Ru3Ta/Al2O3 gate stack; ML-r2SCAN meta-GGA (remark: a learned potential made the glass); ideal work of separation with unrelaxed surfaces 1.98 J/m2
Sr3Zn/SiO2 gate stack; ML-r2SCAN meta-GGA (remark: a learned potential made the glass); ideal work of separation with unrelaxed surfaces 2.87 J/m2
crystalline Hf3AlC4/Al2O3 gate stack; ML-r2SCAN meta-GGA (remark: a learned potential made the glass); ideal work of separation with unrelaxed surfaces 3.04 J/m2
crystalline V3Ag/ZrO2 gate stack, interfacial oxygen 4.5 nm⁻²; ML-r2SCAN meta-GGA (remark: a learned potential made the glass); ideal work of separation with unrelaxed surfaces 3.16 J/m2
BaCd on amorphous HfO2 with 2 O/nm² between them; ML-r2SCAN meta-GGA (remark: a learned potential made the glass); ideal work of separation with unrelaxed surfaces 2.48 J/m2
CuMo/HfSiO4 gate stack; ML-r2SCAN meta-GGA (remark: a learned potential made the glass); ideal work of separation with unrelaxed surfaces 0.97 J/m2
crystalline Mo3W/Al2O3 gate stack; ML-r2SCAN meta-GGA (remark: a learned potential made the glass); ideal work of separation with unrelaxed surfaces 2.14 J/m2
HfSn/HfO2 gate stack; ML-r2SCAN meta-GGA (remark: a learned potential made the glass); ideal work of separation with unrelaxed surfaces 1.85 J/m2